Rough figures, taken from calculations and perturbed at random.

What does approximate HSE give for the E_seg (from bulk Si) of the GaP/Si(001) interface containing Cl interstitials (2D concentration of 1.69×10¹⁴ atoms per cm²)? about -0.05 eV.
This section concerns the Li impurity in Ta at T = 650 K, whose free energy of grain boundary segregation in approximate r²SCAN is -1.0 eV.
Checked the approximate r²SCAN E_seg (from bulk Si) for the Ge/Si(111) heterostructure with an interfacial Ge or Si atom replaced by C (2D concentration of 1.95×10¹⁴ atoms per cm²) and got about 0.02 eV.
What does approximate HSE give for the Eb for In_Hf¹⁻ + Ti_Hf⁰ -> (In_Hf–Ti_Hf)¹⁻ (energy cost of separating the pair) of an In substitutional on Hf neighboring a Ti substitutional on Hf in monoclinic HfO2 (P21/c)? -0.03 eV.
Applied to a Sn substitutional on Zn neighboring a Zn-site vacancy in wurtzite ZnO (P63mc), approximate HSE gives the charge-state transition level (2+/1+) referenced to the VBM as about -0.4 eV.
Based on approximate HSE, the Eb for Fermi level at the conduction band minimum (energy cost of separating the pair) for a Li substitutional on Al neighboring a S substitutional on N in wurtzite AlN is estimated at 1.52 eV.
Within approximate HSE, the charge-state transition level (0/1-) referenced to the VBM for a B substitutional on Mg neighboring a F substitutional on O in MgO (Fm-3m) (remark: B_Mg–F_O can rearrange into a lower defect) comes to about 6.25 eV.
With approximate HSE, the Eb for neutral defects (energy cost of separating the pair) for a Ga substitutional on Cd neighboring a Ga substitutional on Cd in zinc-blende CdTe (F-43m) is about 0.17 eV.
Approximate HSE06+SOC puts the valence band offset Ev(In0.125Ga0.875As) − Ev(ZnS0.625Se0.125Te0.25) for In0.125Ga0.875As/ZnS0.625Se0.125Te0.25 on GaAs(110) at 0.9 eV.
For reference, the approximate r2SCAN (VASP, relaxed) electron barrier height shift for Si0.5Ge0.5 contacted by amorphous Ti0.50(Si,Ge)0.50 (sample 7) with As in place of Ge at site 2 of plane 1 (neighboring atoms: 2 Ge, 2 Si) is about -0.4 eV.
Within the approximate HSE06+SOC approximation, the electron barrier height shift for the As-doped a-Ti0.50Ge0.50/Ge contact (sample 2, dopant on Ge site 1 in plane 3, with 4 Ge neighbors) takes the value about -0.30 eV.
Entry for P-doped a-Ti0.62(Si,Ge)0.38/Si0.5Ge0.5 contact sample 1 (dopant on Si site 1, plane 4, coordination: 2 Ge + 2 Si): approximate r2SCAN (VASP, unrelaxed) dopant segregation energy referenced to the bulk = about -0.52 eV.
For Si diffusing interstitially in TiO2 (I41/amd, anatase, q = +4), the Em (3D) at the approximate HSE level of theory is about 1.70 eV.
Within the approximate HSE approximation, the metastable charge-state transition level (4+/3+) under the CBM for a C substitutional on O neighboring a Sc substitutional on Zr in monoclinic ZrO2 (P21/c) (remark: C_O–Sc_Zr(+3) has rearranged away from the named sites) takes the value 3.3 eV.
In this work, the E_seg,min for Ru in Ag at 450 K at the approximate r²SCAN level is -0.01 eV.
Property: valence band offset Ev(CdPSe3) − Ev(WSeTe); system: a bilayer with WSeTe on top of CdPSe3 (remark: this method failed a lab check: barrier for holes); approximate r2SCAN+rVV10 with HSE06 band edges value: -1.81 eV.
